Estimated by a model fitted to DFT

estimated HSE gives the N_{i}–Te_{N} center in GaN a pair binding energy (energy cost of separating the pair) for Te_{N}^{•} + N_{i}′ → (Te_{N}–N_{i})^{×} of 0.55 eV. ML-predicted HSE predicts that the N_{O}–Li_{Si} center in α-quartz SiO2 [P3_221] has a pair binding energy (energy cost of separating the pair) for Fermi level at the valence band maximum of 4.34 eV. ML-predicted HSE gives Al on C's site next to interstitial Cu in C [Fd-3m] a pair binding energy (energy cost of separating the pair) for Al_{C}′ + Cu_{i}′ → (Al_{C}–Cu_{i})′′ of -0.1 eV. surrogate HSE gives the S_{As}–P_{In} center in CuAu-I ordered In0.5Ga0.5As (an ordered alloy) a pair binding energy (energy cost of separating the pair) for P_{In}^{×} + S_{As}^{•} → (P_{In}–S_{As})^{•} of 0.68 eV. ML-estimated HSE predicts that I on O's site next to a vacancy of Si in ZrSiO4 [I41/amd] has a pair binding energy (energy cost of separating the pair) for neutral defects of 8.23 eV. surrogate HSE predicts that the V_{Si}–Al_{Hf} center in HfSiO4 [I4_1/amd] has a pair binding energy (energy cost of separating the pair) for Fermi level at the conduction band minimum of -1.02 eV. surrogate HSE gives interstitial Cu next to interstitial O in α-Al2O3 [R-3c] a pair binding energy (energy cost of separating the pair) for Cu_{i}^{••} + O_{i}^{•} → (Cu_{i}–O_{i})^{•••} of -0.05 eV. estimated HSE predicts that the Mn_{i}–O_{N} center in AlN has a pair binding energy (energy cost of separating the pair) for neutral defects of 1.22 eV. ML-HSE gives the Mo_{In}–Be_{In} center in bixbyite In2O3 [Ia-3] a pair binding energy (energy cost of separating the pair) for Be_{In}′ + Mo_{In}^{••} → (Be_{In}–Mo_{In})^{•} of 1.04 eV. ML-HSE gives Cl on C's site next to F on Si's site in 3C-SiC [F-43m] a pair binding energy (energy cost of separating the pair) for Fermi level at the valence band maximum of -0.19 eV. ML-estimated HSE gives La on Si's site next to interstitial O in beta-Si3N4 [P63/m] a pair binding energy (energy cost of separating the pair) for La_{Si}^{•} + O_{i}^{×} → (La_{Si}–O_{i})^{•} of 1.52 eV. surrogate HSE predicts that the V_{W}–Al_{W} center in 2H-WSe2 has a pair binding energy (energy cost of separating the pair) for Al_{W}^{×} + V_{W}^{×} → (Al_{W}–V_{W})^{×} of 1.34 eV. ML-estimated HSE gives the vanadium interstitial adjacent to arsenic substituting for oxygen in rutile SnO2 a pair binding energy (energy cost of separating the pair) for As_{O}^{×} + vanadium_{i}^{••} → (As_{O}–vanadium_{i})^{••} of 1.75 eV. ML-estimated HSE predicts that I on O's site next to interstitial Cu in monoclinic HfO2 [P21/c] has a pair binding energy (energy cost of separating the pair) for I_{O}^{•} + Cu_{i}^{•} → (I_{O}–Cu_{i})^{••} of 0.34 eV. ML-predicted HSE gives Ge on Be's site next to Re on Be's site in wurtzite BeO [P63mc] a pair binding energy (energy cost of separating the pair) for Ge_{Be}^{×} + Re_{Be}^{×} → (Ge_{Be}–Re_{Be})^{×} of 1.02 eV. estimated HSE gives the Ge_{Zr}–C_{Hf} center in ordered Hf0.5Zr0.5O2 [Pc] (an ordered alloy) a pair binding energy (energy cost of separating the pair) for C_{Hf}′′ + Ge_{Zr}′′ → (C_{Hf}–Ge_{Zr})′′′′ of 0.5 eV. ML-predicted HSE predicts that the Sn_{Ge}–La_{Ge} center in Ge has a pair binding energy (energy cost of separating the pair) for Fermi level at the conduction band minimum of -0.1 eV. surrogate HSE gives Y on Si's site next to interstitial vanadium (V, which isn't a vacancy) in diamond cubic Si [Fd-3m] a pair binding energy (energy cost of separating the pair) for Y_{Si}^{×} + vanadium_{i}^{•} → (Y_{Si}–vanadium_{i})^{•} of 1.32 eV. ML-HSE predicts that As on O's site next to Si on Y's site in cubic Y2O3 [Ia-3] has a pair binding energy (energy cost of separating the pair) for As_{O}^{••} + Si_{Y}^{•} → (As_{O}–Si_{Y})^{•••} of 1.67 eV. surrogate HSE predicts that the F_{i}–Ti_{B} center in c-BAs has a pair binding energy (energy cost of separating the pair) for Fermi level in the middle of the gap of 1.16 eV. estimated HSE predicts that the Co_{i}–C_{S} center in 2H-WS2 has a pair binding energy (energy cost of separating the pair) for C_{S}′ + Co_{i}^{•} → (C_{S}–Co_{i})^{×} of 1.06 eV. ML-estimated HSE predicts that the Mg_{Al}–K_{La} center in rhombohedral LaAlO3 [R-3c] has a pair binding energy (energy cost of separating the pair) for K_{La}′′ + Mg_{Al}′ → (K_{La}–Mg_{Al})′′′ of -0.33 eV. ML-HSE predicts that the P_{O}–Cd_{Ge} center in rutile GeO2 [P4_2/mnm] has a pair binding energy (energy cost of separating the pair) for Cd_{Ge}^{×} + P_{O}^{•••} → (Cd_{Ge}–P_{O})^{•••} of 4.82 eV. estimated HSE predicts that N on B's site next to interstitial Cu in h-BN [P63/mmc] has a pair binding energy (energy cost of separating the pair) for N_{B}^{×} + Cu_{i}^{×} → (N_{B}–Cu_{i})^{×} of 2.57 eV.